# ML estimates for materials that may not exist

Task: estimate the ML-r2SCAN+U result for CuSi₇Ni₂₀P₂O₄₁ in P2₁/c, no. 14.
Answer: energy by which FM order is favored over the best competing order -9 meV per magnetic atom

Task: estimate the ML-r2SCAN+U result for Mg5Fe18O32 in R3m.
Answer: energy by which FM order is favored over the best competing order -147 meV per magnetic atom